Calculated results with some random noise added

approximate HSE06 run on bulk hexagonal BN, Mg at a B site next to N substituting for B finished: CBM-referenced depth of ε(+2/+1) = 4.71 eV
approximate HSE06 run on 2H-MoS2 (P63/mmc), F on S's site next to interstitial H finished: distance of the +2/0 level below the conduction band = 1.33 eV
approximate HSE06 run on InGaZnO4 (P2/m), nearest-neighbor pair of a zinc vacancy and nitrogen replacing an oxygen atom, an ordered alloy (remark: N_O–v_Zn(+3) can rearrange into a lower defect; the host may rearrange around N_O–v_Zn(+3); N_O–v_Zn(+2) can rearrange into a lower defect; the host may rearrange around N_O–v_Zn(+2); N_O–v_Zn can rearrange into a lower defect) finished: depth of the +3/+2 level below the CBM = 1.26 eV
approximate HSE06 run on wurtzite ZnO (P63mc), vacant O site beside an O vacancy (remark: v_O–v_O(+4) may not be converged) finished: CBM-referenced depth of ε(+4/+2) = 2 eV